Estimates for ideal, clean interfaces

| Crystal | Functional | Remark | Work of separation [J/m²] |
|---|---|---|---|
| P6422 TaSi2(10-10) on Fm-3m ZrN(100) | ML-predicted r²SCAN+rVV10 | - | 2.7 |
| orthorhombic PtGe2(010) on Cu3Au-type PaIr3(111) | ML-predicted r²SCAN+rVV10 | - | 3 |
| Pnma TiB(101) on Fm-3m RbI(110) | ML-predicted r²SCAN+rVV10 | this method failed a lab check: work of separation | 1 |
| hexagonal NbSe2(0001) on cubic CsH(100) | ML-predicted r²SCAN+rVV10 | this method failed a lab check: work of separation | 0.4 |
| Cu3Au-type PaIr3(111) on trigonal Se(10-10) | ML-predicted r²SCAN+rVV10 | this method failed a lab check: work of separation | 2.6 |
| R-3m Al4C3(0001) on P63/mmc K3Sb(0001) | ML-predicted r²SCAN+rVV10 | - | 0.4 |
| tetragonal FeNi(100) on tetragonal Ir3Si(001) | ML-predicted r²SCAN+rVV10 | - | 4.6 |
| tetragonal Y2BiO2(001) on cubic Cu3NbS4(100) | ML-predicted r²SCAN+rVV10 | this method failed a lab check: work of separation | 2 |
| cubic ZrIr3(110) on orthorhombic PtSi(100) | ML-predicted r²SCAN+rVV10 | - | 4.7 |
| orthorhombic ZrPtGe(001) on cubic Rb2PtCl6(111) | ML-predicted r²SCAN+rVV10 | this method failed a lab check: work of separation | 0.9 |
| C15 NdPt2(100) on cubic NaCl(110) | ML-predicted r²SCAN+rVV10 | this method failed a lab check: work of separation | 0.8 |
| tetragonal PdHg(101) on hexagonal Sc5Ge3(0001) | ML-predicted r²SCAN+rVV10 | - | 2.6 |
| Fm-3m Co2MnGa(100) on F-43m HfPdSn(100) | ML-predicted r²SCAN+rVV10 | this method failed a lab check: work of separation | 3.5 |
| Fm-3m Al(100) on R-3m NaInSe2(11-20) | ML-predicted r²SCAN+rVV10 | this method failed a lab check: work of separation | 0.9 |
| cubic LiZn(111) on tetragonal Dy2O2Te(103) | ML-predicted r²SCAN+rVV10 | this method failed a lab check: work of separation | 1 |
| I-4 Ni3P(100) on R3m GeTe(11-20) | ML-predicted r²SCAN+rVV10 | this method failed a lab check: work of separation | 1.9 |